Rough figures, taken from calculations and perturbed at random

When Te on Si's site next to interstitial Cl in diamond cubic Si in Fd-3m is calculated with approximate HSE06, the binding energy (positive if they attract) (between neutral defects) is 0.87 eV. When B on Be's site next to interstitial H in bromellite (BeO) is calculated with approximate HSE06, the binding energy (positive if they attract) (B_Be(+1) + H_i(-1) → B_Be–H_i(0)) is 1.47 eV. When the Ca_Ga-V_Ga complex in beta-Ga2O3 in C2/m is calculated with approximate HSE06 (remark: Ca_Ga–v_Ga(-4) may not be converged; Ca_Ga–v_Ga can rearrange into a lower defect; v_Ga can rearrange into a lower defect), the complex binding energy for total charge -4 is -0.75 eV. We ran approximate HSE06 on fluorine in place of one oxygen atom paired with hafnium at an yttrium site in C-type Y2O3 and found that its fixed-charge binding energy for F_O(-1) + Hf_Y(+1) → F_O–Hf_Y(0) is 0.64 eV. When a missing Ge atom beside C at a Si site in SiGe, ordered as zinc blende (the real alloy is random) is calculated with approximate HSE06 (remark: C_Si–v_Ge(0) can rearrange into a lower defect; C_Si(0) can rearrange into a lower defect; v_Ge(0) can rearrange into a lower defect), the binding energy with pair and constituents neutral is 0.17 eV. When the La_Zr-Si_Zr pair in monoclinic ZrO2 is calculated with approximate HSE06 (remark: the host may rearrange around La_Zr–Si_Zr(+2); the host may rearrange around La_Zr(+1)), the stabilization energy of the pair in La_Zr(+1) + Si_Zr(+1) → La_Zr–Si_Zr(+2) is 0.74 eV. We ran approximate HSE06 on a complex of indium on the gallium site and a gallium vacancy in wurtzite GaN (remark: In_Ga–v_Ga can rearrange into a lower defect) and found that its pair binding energy (In_Ga(0) + v_Ga(-1) → In_Ga–v_Ga(-1)) is 0.6 eV. We ran approximate HSE06 on As on Si's site next to interstitial N in 4H-SiC in P63mc (remark: N_i can rearrange into a lower defect) and found that its binding energy (positive if they attract) (Fermi level at mid-gap) is 0.06 eV. We ran approximate HSE06 on a complex of Zn substituting for Ga and a vacant P site in zinc-blende GaP in F-43m (remark: v_P can rearrange into a lower defect) and found that its binding energy of the pair in charge state 0 is 0.66 eV. When the Al_Hf-Al_Hf complex in polar orthorhombic HfO2 is calculated with approximate HSE06 (remark: the host may rearrange around Al_Hf–Al_Hf(0)), the neutral binding energy is 1.6 eV. We ran approximate HSE06 on the C_N-V_N pair in orthorhombic Si2N2O (remark: C_N–v_N can rearrange into a lower defect; v_N(+3) can rearrange into a lower defect; v_N can rearrange into a lower defect) and found that its pair binding energy (C_N(0) + v_N(+3) → C_N–v_N(+3)) is 0.7 eV. When one C atom in place of a host O atom directly beside C occupying one O site in α-Al2O3 is calculated with approximate HSE06 (remark: a level of C_O–C_O may be missing), the binding energy of the pair in charge state 0 is 3.97 eV. We ran approximate HSE06 on the 1NN complex of Ga substituting for Hf with the Mg-on-Hf substitution in HfZrO4 in Pc (an ordered alloy) (remark: the host may rearrange around Ga_Hf–Mg_Hf(+2); the host may rearrange around Ga_Hf(+1); the host may rearrange around Mg_Hf(+1); a lower state of Mg_Hf(+1) may be missing) and found that its binding energy (positive if they attract) (Ga_Hf(+1) + Mg_Hf(+1) → Ga_Hf–Mg_Hf(+2)) is 0.99 eV. We ran approximate HSE06 on the As vacancy beside Si in place of one In atom in CuAu-I ordered InGaAs2 in P-4m2 (an ordered alloy) and found that its association energy for Si_In(+1) + v_As(+1) → Si_In–v_As(+2) is -0.47 eV. When H at an interstitial site directly beside one O atom in place of a host F atom in CaF2 in Fm-3m is calculated with approximate HSE06, the neutral binding energy is 5.31 eV. When a nearest-neighbor pair of a vacancy on the N site and a B_Si substitution in β-Si3N4 is calculated with approximate HSE06, the complex binding energy with E_F at the valence band's top is 3.54 eV.